# Values estimated by a neural network (not first-principles results)

When the (001) surface of Hf3CaO in Cmcm, #63 is calculated with ML-RPBE, the Ead of H using RPBE is -1.0 eV.
When a-Fe71B21Mg8 is calculated with ML-DFT-r2SCAN (remark: a learned potential made the glass), the mass density (ρ) is 6.6 g/cm3.
When PrZr3Pd3O5 in Pm-3n is calculated with ML-DFT-r2SCAN, the heat of formation is -2.5 eV atom⁻¹.
We ran ML-r²SCAN+rVV10 on non-crystalline B0.4C0.23N0.1H0.27 (ρ = 1.830 g/cm³) (remark: a learned potential made the glass) and found that its formation energy per atom (E_form) is -0.1 eV atom⁻¹.
We ran ML-DFT-r2SCAN on the (310) surface of Y2N in Fd-3m and found that its E_surf is 1.3 J m-2.
We ran ML-DFT-r2SCAN on HfPdPtAl in F-43m and found that its K0 is 184 GPa.
We ran ML-DFT-r2SCAN on CaCr2Se4 in C2/m, #12 (remark: without LO-TO splitting) and found that its maximum zone-center phonon frequency (no LO-TO splitting) is 284 1/cm.
When Pt(111) on Si-ended CoSi(111) (FeSi structure) is calculated with ML-r²SCAN+rVV10 (remark: this method failed a lab check), the W_sep is 3.9 J m-2.
We ran ML-r²SCAN+U on SnMn2O6 in C2/c, #15 and found that its effective mass of electrons is 1.8 m_0.
We ran ML-DFT-r2SCAN on CaCeF6 in C2221, #20 and found that its effective mass of electrons is 48 m_0.
We ran ML-DFT-r2SCAN on the (10-1) surface of CaIrZnSn in C2/m, #12 and found that its E_surf is 1.0 J m-2.
When the (102) surface of CdGaAg5SnS7 in Imm2, #44 is calculated with ML-r²SCAN+rVV10, the E_surf is 0.5 J m-2.
We ran ML-HSE06 + SOC on In0.9375Ga0.0625As/AlSb on InP(001) (remark: this method failed a lab check) and found that its valence band step from AlSb to In0.9375Ga0.0625As is -0.3 eV.
When C8H8Cl2O4S in P-1 is calculated with ML-DFT-r2SCAN, the ε∞ (r2SCAN) is 2.8.
We ran ML-r²SCAN+U on Li5Er4Mg6Zn2Ni3O20 in R3, #146 and found that its shear modulus G is 83 GPa.
When Li3MgBe2P3 in P4/nbm, #125 is calculated with ML-DFT-r2SCAN, the optical dielectric constant is 7.5.
When MnSb2S2Cl2 in P21/c, #14 is calculated with ML-DFT-HSE06, the predicted band gap is 2.2 eV.
When Ba3RaW4O16 in Pm is calculated with ML-r²SCAN+U (remark: without LO-TO splitting), the maximum zone-center phonon frequency (no LO-TO splitting) is 930 1/cm.
When the (100) surface of Fe2Ru3Ni2 in C2/m is calculated with ML-DFT-r2SCAN, the E_surf is 2.6 J m-2.
We ran ML-r²SCAN with HSE06 band edges on a H_O center in ordered CaZr0.5Ti0.5GeO5 in Pmm2, #25 (remark: further charges may be stable) and found that its donor level (+/0) above Ev is 3.9 eV.
When CoLi2(CN)8·8H2O in P-1 is calculated with ML-r²SCAN+rVV10, the heat of formation is -0.6 eV atom⁻¹.
When the cobalt disilicide (110)/aluminum tetraoxycarbide (010) interface is calculated with ML-r²SCAN+rVV10 with HSE06 band edges (remark: this method failed a lab check), the Ec − EF at the interface is 1.9 eV.
When YIn in Fd-3m, #227 is calculated with ML-DFT-r2SCAN, the electron-phonon resistivity at 300 K is 39 μΩ·cm.
We ran ML-r²SCAN+rVV10 with HSE06 band edges on the NbAu2 (10-11)/cubic hafnium oxide (111) interface (remark: this method failed a lab check) and found that its Ec − EF at the interface is 1.7 eV.
When the Zr_Zn–Zn_Zr double antisite in Zr2Ni3Zn in P63/mmc, #194 (charge: 0) is calculated with ML-DFT-r2SCAN, the defect formation energy E_form of a closely spaced antisite pair is 1.2 eV.
We ran ML-DFT-r2SCAN on Y2ZnSe4 in Aem2, #39 and found that its K0 is 56 GPa.
We ran ML-DFT-HSE06 on the (102) surface of Rh2O3(II)-type Ga2O3 (from the bulk band edges) and found that its valence band maximum below the vacuum level is 8.7 eV.
We ran ML-r²SCAN+rVV10 with HSE06 band edges on tin diselenide (0001) deposited on tin dioxide (100) and found that its valence band step from SnO2 to SnSe2 is 2.5 eV.
We ran ML-r²SCAN+U on CsK2PuO5 in Immm, #71 and found that its K0 is 46 GPa.
When the nickel disilicide (110)/calcium sulfide (100) interface is calculated with ML-r²SCAN+rVV10 with HSE06 band edges (remark: this method failed a lab check), the Ec − EF at the interface is 1.6 eV.
We ran ML-r²SCAN+rVV10 on scandium trialuminide (111) on a ruthenium dioxide (101) substrate (remark: this method failed a lab check) and found that its W_sep is 4.0 J m-2.
We ran ML-DFT-r2SCAN on the (121) surface of CaYPd2Si4 in P4/n, #85 and found that its work function is 4.1 eV.